Neural-network predictions for possibly hypothetical materials.

Compound  Space group  System  Functional  Remark  Result
Sc2Si3SrTa2  Cmcm  (001) surface plane  ML-r²SCAN  -  WF 2.6 eV
Cu2YZn10  Fmmm  (001) surface plane  ML-r²SCAN  -  WF 4.1 eV
Fe(110) on a B-ended CuAl2-structured Ta2B(001) substrate  -  -  ML-r2SCAN+rVV10  this method failed a lab check  work of separation 5.0 J m-2
CoV/amorphous ZrO2 gate stack, with 2 O/nm² at the interface  -  -  ML-r²SCAN  a learned potential made the glass; this method failed a lab check  effective metal work function 4.1 eV
Na(110) on an orthorhombic perovskite-structured LaGaO3(010) substrate  -  -  ML-r2SCAN+rVV10  this method failed a lab check  work of separation 1.9 J m-2
Zn2GeO4  P4122  (110) surface, from the bulk band edges  ML-r²SCAN  -  E_vac − E_VBM 6.7 eV
Ni8Ti  P31m  -  ML-GGA-PBEsol  -  shear modulus μ 94 GPa
melt-quenched amorphous Sn–Ga–In–Zn–O (22.6 at.% Sn, 6.8 at.% Ga, 4.3 at.% In, 2.2 at.% Zn and 64.1 at.% O)  -  -  ML-r2SCAN+rVV10  a learned potential made the glass  formation energy per atom -1.8 eV/atom
CCdV2  Pm-3m  -  ML-r2SCAN, quasi-harmonic to first order  -  average linear CTE at room temperature (r2SCAN) 8 10⁻⁶/K
ZrCu5 contact on O-terminated diamond(110)  -  -  ML-r²SCAN  -  interface energy -0.6 J m-2
I41/amd LuVO4(100) on Pnma GeSe(001)  -  -  ML-r2SCAN+rVV10 with HSE06 band edges  -  VBM of LuVO4 relative to GeSe -3.6 eV
CuZn(110) on a lithium niobate-structured LiNbO3(11−20) substrate  -  -  ML-r2SCAN+rVV10 with HSE06 band edges  -  n-type SBH 0.7 eV
crystalline PtZrC2/amorphous ZrO2 gate stack  -  -  ML-r²SCAN  a learned potential made the glass  unrelaxed work of adhesion 2.2 J m-2
MoZr/amorphous HfO2 gate stack  -  -  ML-r²SCAN  a learned potential made the glass; this method failed a lab check  effective metal work function 3.6 eV
Ti2PtCuGa2  P-6m2  -  ML-r²SCAN  -  plasma energy ħω_p 3.5 eV
melt-quenched amorphous La–Ti–Y–O (28.4 at.% La, 5.4 at.% Ti, 5.1 at.% Y and 61.1 at.% O)  -  -  ML-r2SCAN+rVV10  a learned potential made the glass  formation energy per atom -3.7 eV/atom